Machine-learning estimates, not calculations

- SiC in P63mc, Sr migration by the vacancy mechanism, 4H, on C's site, paired with a vacancy of C, charge -4: ML-estimated HSE06 migration barrier 4.49 eV
- monoclinic HfO2 in P21/c, (Li_{Hf} + K_{i}) complex: ML-HSE06 (remark: shallow levels aren't counted) transition level ε(+/0) measured from the VBM 0.72 eV